| Compound | Space group | Theory | Result |
|---|---|---|---|
| Au12Pd9NbLa6 | P-31m | ML-r²SCAN | Drude plasma energy ħΩ_p 2.79 eV |
| Zn3CdSe4 | P-43m | ML-HSEsol | total (electronic + ionic) dielectric constant 9.2 |